Ge$_{0.59}$Se$_{0.38}$S$_{0.03}$ glass by ML-r2SCAN+rVV10 (remark: a learned potential made the glass) -> formation energy -0.05 eV atom⁻¹
amorphous W79Nb21 oxide by ML-r2SCAN+rVV10 (remark: a learned potential made the glass) -> formation energy -2.30 eV atom⁻¹
amorphous As47Ta46Y7 oxide by ML-r2SCAN+rVV10 (remark: a learned potential made the glass) -> formation energy -2.44 eV atom⁻¹
amorphous Sb57Ge6Te37 by ML-r2SCAN+rVV10 (remark: a learned potential made the glass) -> formation energy 0.07 eV atom⁻¹
amorphous Ta26Sb10Se47Si17 by ML-r2SCAN+rVV10 (remark: a learned potential made the glass) -> formation energy -0.49 eV atom⁻¹
amorphous Ti68Hf32 oxide by ML-r2SCAN+rVV10 (remark: a learned potential made the glass) -> formation energy -3.44 eV atom⁻¹
amorphous Sn52Ga35In13 oxide by ML-r2SCAN+rVV10 (remark: a learned potential made the glass) -> formation energy -1.83 eV atom⁻¹
silicon boron oxynitride glass (B/(Si+B) = 0.18, N/(N+O) = 0.36) by ML-r2SCAN+rVV10 (remark: a learned potential made the glass) -> formation energy -2.11 eV atom⁻¹
Si$_{0.78}$Al$_{0.15}$Y$_{0.07}$O$_{1.89}$ glass by ML-r2SCAN+rVV10 (remark: a learned potential made the glass) -> formation energy -3.04 eV atom⁻¹
Al$_{0.44}$S$_{0.56}$ glass by ML-r2SCAN+rVV10 (remark: a learned potential made the glass) -> formation energy -1.18 eV atom⁻¹
amorphous Fe38Zr41P21 by ML-DFT (r2SCAN) (remark: a learned potential made the glass) -> formation energy -0.47 eV atom⁻¹
amorphous Ta56Al44 oxynitride with 27% N by ML-r2SCAN+rVV10 (remark: a learned potential made the glass) -> formation energy -2.57 eV atom⁻¹
Sn$_{0.5}$La$_{0.5}$O$_{1.75}$ glass by ML-r2SCAN+rVV10 (remark: a learned potential made the glass) -> formation energy -2.73 eV atom⁻¹
amorphous Zr82Al11Sn7 oxide by ML-r2SCAN+rVV10 (remark: a learned potential made the glass) -> formation energy -3.48 eV atom⁻¹
amorphous Ta79Hf21 oxide by ML-r2SCAN+rVV10 (remark: a learned potential made the glass) -> formation energy -3.16 eV atom⁻¹
Ge$_{0.18}$As$_{0.18}$Se$_{0.2}$S$_{0.44}$ glass by ML-r2SCAN+rVV10 (remark: a learned potential made the glass) -> formation energy -0.17 eV atom⁻¹
Se$_{0.38}$S$_{0.62}$ glass by ML-r2SCAN+rVV10 (remark: a learned potential made the glass) -> formation energy 0.09 eV atom⁻¹
As$_{0.17}$Te$_{0.83}$ glass by ML-r2SCAN+rVV10 (remark: a learned potential made the glass) -> formation energy 0.13 eV atom⁻¹
germanium hafnium silicon oxynitride glass (Hf/(Ge+Hf+Si) = 0.38, Si/(Ge+Hf+Si) = 0.05, N/(N+O) = 0.3) by ML-r2SCAN+rVV10 (remark: a learned potential made the glass) -> formation energy -2.03 eV atom⁻¹
Si$_{0.56}$Y$_{0.34}$Al$_{0.1}$O$_{1.78}$ glass by ML-r2SCAN+rVV10 (remark: a learned potential made the glass) -> formation energy -3.30 eV atom⁻¹
amorphous Ge66Al23Zr11 oxynitride with 14% N by ML-r2SCAN+rVV10 (remark: a learned potential made the glass) -> formation energy -2.00 eV atom⁻¹
amorphous C17As11Se46Te26 by ML-r2SCAN+rVV10 (remark: a learned potential made the glass) -> formation energy 0.02 eV atom⁻¹
amorphous B28H33Y22N17 (ρ = 2.450 g/cm³) by ML-r2SCAN+rVV10 (remark: a learned potential made the glass) -> formation energy -0.81 eV atom⁻¹
aluminum boron oxynitride glass (B/(Al+B) = 0.25, N/(N+O) = 0.13) by ML-r2SCAN+rVV10 (remark: a learned potential made the glass) -> formation energy -2.78 eV atom⁻¹
Ti$_{0.28}$Ni$_{0.08}$B$_{0.07}$H$_{0.57}$ glass by ML-DFT (r2SCAN) (remark: a learned potential made the glass) -> formation energy -0.50 eV atom⁻¹
Si–B–N glass (12 at.% Si, 48 at.% B and 40 at.% N, ρ = 2.116 g/cm³) by ML-r2SCAN+rVV10 (remark: a learned potential made the glass) -> formation energy -0.63 eV atom⁻¹
Ta$_{0.7}$Al$_{0.14}$Ti$_{0.08}$Nb$_{0.08}$O$_{2.32}$ glass by ML-r2SCAN+rVV10 (remark: a learned potential made the glass) -> formation energy -3.05 eV atom⁻¹
amorphous Si43Zn26Mg16In15 oxide by ML-r2SCAN+rVV10 (remark: a learned potential made the glass) -> formation energy -2.49 eV atom⁻¹
Al$_{0.12}$As$_{0.17}$Sb$_{0.19}$S$_{0.52}$ glass by ML-r2SCAN+rVV10 (remark: a learned potential made the glass) -> formation energy -0.40 eV atom⁻¹
amorphous Sb19Se14S41Te26 by ML-r2SCAN+rVV10 (remark: a learned potential made the glass) -> formation energy -0.01 eV atom⁻¹
As$_{0.23}$Sb$_{0.17}$Se$_{0.6}$ glass by ML-r2SCAN+rVV10 (remark: a learned potential made the glass) -> formation energy -0.09 eV atom⁻¹
non-crystalline Ni$_{0.57}$Nb$_{0.12}$C$_{0.31}$ by ML-DFT (r2SCAN) (remark: a learned potential made the glass) -> formation energy 0.12 eV atom⁻¹